Machine-learned estimates follow: all values approximate what the named method would give, and none is a calculation or measurement. Some random noise has been added.

If you need the neutral-interstitial binding energy for interstitial Pd trapped by a complex of one vacancy and three In on adjoining lattice sites in silicon (Si), estimated HSE06 gives about 1.8 eV.
With the estimated HSE06 functional, the interstitial binding energy (relative to the existing neutral cluster and a distant neutral interstitial, positive if bound) for one Cl atom in an interstitial position held at a vacancy with one C on neighbouring lattice sites in diamond cubic Si (Fd-3m) works out to 4.4 eV.
Within estimated HSE06, the binding energy (separated minus paired, all defects neutral) for an extra Zr atom on the monolayer and one Pt atom in place of a host Te atom in adjacent positions in the monolayer MoTe$_2$ lattice comes to about 1.1 eV.
Here the trapping energy (energy released when the neutral cluster binds one more neutral interstitial) for the As4V cluster in diamond-cubic Ge (Fd-3m) after capturing Ti at an interstitial site is given by estimated HSE06 as about 2.3 eV.
Property: relaxed separation work (lower of the values for leaving the impurity on the film or on the substrate); system: W (110) in contact with Hf-ended SrHfO$_3$ (101) across an interface containing an amount of P equivalent to 0.11 ML (remark: not checked against measurements); estimated r2SCAN value: 1.0 J/m^2.
The estimated HSE06 value of the association energy (isolated defects minus complex) for neutral defects for the molybdenum–boron complex (Mo_i–B_i) in θ-alumina is about 3.83 eV.
We report the estimated HSE06 interstitial binding energy (relative to the existing neutral cluster and a distant neutral interstitial, positive if bound) for Si containing the Na_i defect attached to the Sn2V complex as 1.57 eV.
Entry for the complex formed by sodium at an interstitial site and barium at the germanium position in zinc-blende Si0.5Ge0.5 (an ordered alloy): estimated HSE06 binding energy (positive if they attract) (between neutral defects) = about 2.09 eV.
The estimated HSE06 functional places the binding energy (positive if they attract) (between neutral defects) for a nearest-neighbor Pd$_{i}$–As$_{O}$ pair in HfO$_4$Zr (#7, alloy with ordered site occupancy) at 3.58 eV.
With exchange and correlation described by estimated r2SCAN, the relaxed work of separation (impurity left on the energetically preferred surface) for the Ru (0001)/PdCoO$_2$ (01$\bar{1}$2) stack with 8.7 atoms/nm² of O between the layers (remark: not checked against measurements) is about 1.03 J/m^2.
With the estimated r2SCAN functional, the segregation energy (final minus initial energy as the dopant leaves the semiconductor interior for the best interface site) for the Sc interstitial at the V$_3$Ge (relaxed from COD 1538974)/SiGe (110) interface (remark: an idealized interface) works out to -1.93 eV.
